Machine-learning estimates, not calculations

formula; functional; remark; interfacial work of separation [J/m²]
Fm-3m Au(110) on P213 PtAl(100); ML-r²SCAN+rVV10; -; 2.47
KCl(100) [Fm-3m] with a Ta2Si(211) [I4/mcm] overlayer; ML-r²SCAN+rVV10; this method failed a lab check: work of separation; 0.5
Ag3PS4(010) [Pmn21] with an AgGaS2(101) [I-42d] overlayer; ML-r²SCAN+rVV10; -; 0.39
C2/m Ti8Se3(001) on R-3c InF3(11-20); ML-r²SCAN+rVV10; this method failed a lab check: work of separation; 2.8
LuNiSb(110) [F-43m] with a BaPd(010) [Cmcm] overlayer; ML-r²SCAN+rVV10; this method failed a lab check: work of separation; 1.36
GaAs(110) [F-43m] with an InTe(100) [Fm-3m] overlayer; ML-r²SCAN+rVV10; this method failed a lab check: work of separation; 0.45
SrGa2Te4(110) [Cccm] with a V3Sb(111) [Pm-3n] overlayer; ML-r²SCAN+rVV10; this method failed a lab check: work of separation; 2.55
ZrH2(101) [I4/mmm] with an Ag(110) [Fm-3m] overlayer; ML-r²SCAN+rVV10; -; 1.87